- C7H16N2O4S (P-1), In on N's site: ML-hybrid DFT (HSE06) (remark: further charges may be stable) charge-state transition level (+1/0) referenced to the VBM 2.16 eV
- SrGa2P2 (P2/m), sulfur dopant on a phosphorus site: ML-DD-RSH-CAM (remark: further charges may be stable) charge-state transition level (+1/0) referenced to the VBM 1.05 eV
- orthorhombic Al2Mo3O12, nitrogen dopant on an oxygen site: ML-r2SCAN with HSE06 band edges (remark: further charges may be stable) charge-state transition level (+1/0) referenced to the VBM 1.24 eV
- Fe6TeO12 (R-3), oxygen interstitial: ML-hybrid DFT (HSE06) (remark: further charges may be stable) charge-state transition level (+1/0) referenced to the VBM 1.10 eV
- Cu2CdSnSe2S2 (C2), Br on Se's site: ML-hybrid DFT (HSE06) (remark: further charges may be stable) charge-state transition level (+1/0) referenced to the VBM 0.84 eV
- BaSrZn2O2Se2 (P3m1), Al on Zn's site: ML-r2SCAN with HSE06 band edges (remark: further charges may be stable) charge-state transition level (+1/0) referenced to the VBM 3.09 eV
- In2Se3 (Cc), interstitial hydrogen atom: ML-hybrid DFT (HSE06) (remark: further charges may be stable) charge-state transition level (+1/0) referenced to the VBM 1.44 eV
- MgSn2O5 (Cmcm), interstitial lithium atom: ML-r2SCAN with HSE06 band edges (remark: further charges may be stable) charge-state transition level (+1/0) referenced to the VBM 3.60 eV